Estimated by a model fitted to DFT

With ML-HSE, we obtain for Be$_{i}$–H$_{i}$ in HfO$_{2}$ (space group #29) a binding energy E$_{b}$ (Be$_{i}^{2-}$ + H$_{i}^{-}$ -> (Be$_{i}$-H$_{i}$)$^{3-}$, positive means attraction) of 0.34 eV.